BiTeSe (C2/m), (20-1)-oriented surface / ML-DFT (r2SCAN) / ionization potential 5.05 eV
Cs8ZnTl3Ge5Ga3 (R-3) / ML-r2SCAN+rVV10 / energy of formation -0.25 eV per atom
Pm-3n Nb3Sn(100) on Ia-3 Gd2O3(110) / ML-r2SCAN+rVV10 with HSE06 band edges (remark: this method failed a lab check; 4f levels left out) / electron barrier 1.24 eV
C15H23NO5 (P1), O vacancy defect, defect formation energy minimized over growth conditions / ML-r2SCAN with HSE06 band edges (remark: further charges may be stable) / formation energy with Fermi level in mid gap 0.87 eV